the β-Al₁.₂₅In₀.₂₅Ga₀.₅O₃/β-Al₀.₇₅In₀.₅Ga₀.₇₅O₃ heterojunction, coherently strained to (001)-oriented β-Ga₂O₃ was studied in an ML model of a dielectric-dependent hybrid + spin-orbit coupling (remark: this method failed a lab check), where its conduction-band edge of the second layer above that of the first layer equals -0.6 eV.

Within an ML model of a dielectric-dependent hybrid + spin-orbit coupling, the SrZrO₃/KNbO₃ heterojunction, coherently strained to (001)-oriented SrHf₀.₂₅Ti₀.₇₅O₃ (remark: this method failed a lab check) is found to have a conduction-band edge of the second layer above that of the first layer of -2.6 eV.

Within an ML model of a dielectric-dependent hybrid + spin-orbit coupling, the β-Al₁.₅In₀.₅O₃/β-Al₀.₇₅Ga₁.₂₅O₃ heterojunction, coherently strained to (001)-oriented β-Al₀.₂₅Ga₁.₇₅O₃ (remark: this method failed a lab check) is found to have a conduction-band edge of the second layer above that of the first layer of -0.1 eV.

Within an ML model of a dielectric-dependent hybrid + spin-orbit coupling, the β-Al₁.₂₅In₀.₅Ga₀.₂₅O₃/β-Al₀.₇₅Ga₁.₂₅O₃ heterojunction, coherently strained to (001)-oriented β-Al₀.₅Ga₁.₅O₃ (remark: this method failed a lab check) is found to have a conduction-band edge of the second layer above that of the first layer of 0.2 eV.

the Sr₀.₅Pb₀.₅ZrO₃/PbGeO₃ heterojunction, coherently strained to (001)-oriented PbZrO₃ was studied in an ML model of a dielectric-dependent hybrid + spin-orbit coupling (remark: this method failed a lab check), where its conduction-band edge of the second layer above that of the first layer equals -3.3 eV.

Within an ML model of a dielectric-dependent hybrid + spin-orbit coupling, K0.5Ag0.5NbO3/KNbO3 on PrScO3(001) (remark: this method failed a lab check) is found to have a conduction-band edge of the second layer above that of the first layer of -0.1 eV.

Within an ML model of a dielectric-dependent hybrid + spin-orbit coupling, the β-Al₀.₇₅In₀.₅Ga₀.₇₅O₃/β-Al₀.₂₅In₀.₅Ga₁.₂₅O₃ heterojunction, coherently strained to (010)-oriented β-Al₀.₇₅Ga₁.₂₅O₃ (remark: this method failed a lab check) is found to have a conduction-band edge of the second layer above that of the first layer of -0.3 eV.

the SrTiO₃/PbHfO₃ heterojunction, coherently strained to (001)-oriented BiInO₃ was studied in an ML model of a dielectric-dependent hybrid + spin-orbit coupling (remark: this method failed a lab check), where its conduction-band edge of the second layer above that of the first layer equals 0.7 eV.

the β-Al₀.₅In₀.₂₅Ga₁.₂₅O₃/β-Al₁.₅Ga₀.₅O₃ heterojunction, coherently strained to (010)-oriented β-In₀.₂₅Ga₁.₇₅O₃ was studied in an ML model of a dielectric-dependent hybrid + spin-orbit coupling (remark: this method failed a lab check), where its conduction-band edge of the second layer above that of the first layer equals 1.1 eV.

BaTiO3/BaHf0.5Ti0.5O3 on Ba0.5Ca0.5TiO3(001) was studied in an ML model of a dielectric-dependent hybrid + spin-orbit coupling (remark: this method failed a lab check), where its conduction-band edge of the second layer above that of the first layer equals 0.6 eV.

Within an ML model of a dielectric-dependent hybrid + spin-orbit coupling, the La₀.₅Y₀.₅ScO₃/CaHfO₃ heterojunction, coherently strained to (001)-oriented AgNbO₃ (remark: this method failed a lab check) is found to have a conduction-band edge of the second layer above that of the first layer of -0.1 eV.

Within an ML model of a dielectric-dependent hybrid + spin-orbit coupling, β-Al1.25In0.5Ga0.25O3/β-Ga2O3 on β-Al1.25Ga0.75O3(010) (remark: this method failed a lab check) is found to have a conduction-band edge of the second layer above that of the first layer of -0.3 eV.

Within an ML model of a dielectric-dependent hybrid + spin-orbit coupling, the Ba₀.₅Pb₀.₅TiO₃/LaAl₀.₂₅Sc₀.₇₅O₃ heterojunction, coherently strained to (001)-oriented SrHf₀.₂₅Ti₀.₇₅O₃ (remark: this method failed a lab check) is found to have a conduction-band edge of the second layer above that of the first layer of 2.9 eV.

Within an ML model of a dielectric-dependent hybrid + spin-orbit coupling, β-Al1.5Ga0.5O3/β-Al0.75In0.25GaO3 on β-Al0.25Ga1.75O3(010) (remark: this method failed a lab check) is found to have a conduction-band edge of the second layer above that of the first layer of -1.0 eV.

Within an ML model of a dielectric-dependent hybrid + spin-orbit coupling, the β-Al₀.₇₅Ga₁.₂₅O₃/β-AlIn₀.₅Ga₀.₅O₃ heterojunction, coherently strained to (010)-oriented β-Al₀.₂₅Ga₁.₇₅O₃ (remark: this method failed a lab check) is found to have a conduction-band edge of the second layer above that of the first layer of -0.8 eV.

Within an ML model of a dielectric-dependent hybrid + spin-orbit coupling, CaHfO3/Ba0.5Sr0.5TiO3 on LaScO3(001) (remark: this method failed a lab check) is found to have a conduction-band edge of the second layer above that of the first layer of -2.6 eV.

the β-AlGaO₃/β-Al₁.₅In₀.₂₅Ga₀.₂₅O₃ heterojunction, coherently strained to (001)-oriented β-Al₁.₅In₀.₅O₃ was studied in an ML model of a dielectric-dependent hybrid + spin-orbit coupling (remark: this method failed a lab check), where its conduction-band edge of the second layer above that of the first layer equals 0.0 eV.

the CaZrO₃/SrHfO₃ heterojunction, coherently strained to (001)-oriented KNb₀.₅Sb₀.₅O₃ was studied in an ML model of a dielectric-dependent hybrid + spin-orbit coupling (remark: this method failed a lab check), where its conduction-band edge of the second layer above that of the first layer equals 0.2 eV.

the β-Al₁.₂₅Ga₀.₇₅O₃/β-Al₀.₅Ga₁.₅O₃ heterojunction, coherently strained to (010)-oriented β-AlIn₀.₅Ga₀.₅O₃ was studied in an ML model of a dielectric-dependent hybrid + spin-orbit coupling (remark: this method failed a lab check), where its conduction-band edge of the second layer above that of the first layer equals -0.8 eV.

Within an ML model of a dielectric-dependent hybrid + spin-orbit coupling, La0.5Bi0.5InO3/K0.5Ag0.5Ta0.25Nb0.75O3 on NdScO3(001) (remark: this method failed a lab check) is found to have a conduction-band edge of the second layer above that of the first layer of -1.6 eV.

Within an ML model of a dielectric-dependent hybrid + spin-orbit coupling, the SrHfO₃/Ba₀.₅Sr₀.₅TiO₃ heterojunction, coherently strained to (001)-oriented LSAT (remark: this method failed a lab check) is found to have a conduction-band edge of the second layer above that of the first layer of -2.3 eV.

the β-AlIn₀.₅Ga₀.₅O₃/β-AlIn₀.₂₅Ga₀.₇₅O₃ heterojunction, coherently strained to (001)-oriented β-AlIn₀.₂₅Ga₀.₇₅O₃ was studied in an ML model of a dielectric-dependent hybrid + spin-orbit coupling (remark: this method failed a lab check), where its conduction-band edge of the second layer above that of the first layer equals 0.4 eV.

Within an ML model of a dielectric-dependent hybrid + spin-orbit coupling, the β-Al₀.₂₅In₀.₂₅Ga₁.₅O₃/β-Al₁.₅Ga₀.₅O₃ heterojunction, coherently strained to (001)-oriented β-Ga₂O₃ (remark: this method failed a lab check) is found to have a conduction-band edge of the second layer above that of the first layer of 1.2 eV.

the β-Al₀.₅In₀.₅GaO₃/β-Al₀.₂₅In₀.₅Ga₁.₂₅O₃ heterojunction, coherently strained to (001)-oriented β-Al₀.₅Ga₁.₅O₃ was studied in an ML model of a dielectric-dependent hybrid + spin-orbit coupling (remark: this method failed a lab check), where its conduction-band edge of the second layer above that of the first layer equals -0.2 eV.